Machine-learning estimates for possibly hypothetical materials (not calculations)

Formula & Space group & System & Method & Remark & Result \\
\hline
Al$_2$O$_3$–Sn$_3$W interface & - & - & ML-r2SCAN meta-GGA & a learned potential made the glass & ideal work of separation with unrelaxed surfaces 0.40 J m⁻² \\
Hg$_3$Pt$_2$ & R$\bar{3}$c, #167 & - & ML-r2SCAN meta-GGA & - & enthalpy of formation -0.02 eV atom⁻¹ \\
GaTi$_4$GeN$_2$ & P$\bar{6}$m2, #187 & - & ML-r2SCAN meta-GGA & - & enthalpy of formation -1.30 eV atom⁻¹ \\
VKTeO$_6$ & Ima2, #46 & - & ML-r²SCAN+U and HSE06 & - & electronic part of the relative permittivity (ε$_{el}$) 3.98 \\
OsBa$_3$O$_7$ & P4/mbm, #127 & (101) facet, from the bulk band edges & ML-HSE06 hybrid DFT & - & ionization energy 5.57 eV \\
ZrInSe$_2$ & P$\bar{3}$m1, #164 & - & ML-r²SCAN+rVV10 & - & elastic shear modulus 19.3 GPa \\
non-crystalline YOH (atomic ratio Y:O:H = 79:9:12, 2.188 g/cm3) & - & - & ML-r²SCAN+rVV10 & a learned potential made the glass & E-modulus 51.0 GPa \\
ordered Ca$_{0.5}$Ba$_{0.5}$O & Fdd2, #43 & - & ML-HSE06 with spin-orbit coupling where it matters, over all directions & - & CBM effective mass 0.59 m0 \\
Fe$_3$ScC$_3$ & Pm$\bar{3}$n, #223 & - & ML-r2SCAN meta-GGA & - & elastic shear modulus 105 GPa \\
ordered BeSnAs$_{1.5}$P$_{0.5}$ & C2, #5 & at 300 K & ML-r2SCAN meta-GGA & - & monoisotopic lattice thermal conductivity 26.2 W/m-K \\
Rb2TiAl2P4 & P42/mcm & - & ML-r²SCAN+rVV10 & - & elastic shear modulus 23.3 GPa \\
TiCoH3 & Cmcm & (001) surface & ML-RPBE & - & E$_{ads}$(H) from RPBE -0.17 eV \\
Nb7SbP2O24 & P-6c2 & - & ML-r2SCAN meta-GGA & - & elastic shear modulus 49 GPa \\
CaMnO3 & R-3 & - & ML-r2SCAN meta-GGA & - & electronic part of the relative permittivity (ε$_{el}$) 5.29 \\
non-crystalline Sn$_{25}$Al$_{5.1}$Na$_{3.3}$Ga$_{2.9}$O$_{63.7}$ & - & - & ML-r²SCAN+rVV10 & a learned potential made the glass & volumetric mass density 5.90 g/cm³ \\
CuPdS$_2$O$_8$ & C2/m, #12 & - & ML-r2SCAN meta-GGA & - & isotope-pure κ$_{ph}$ at T = 300 K, averaged over directions (BTE, r2SCAN) 2.35 W/m-K \\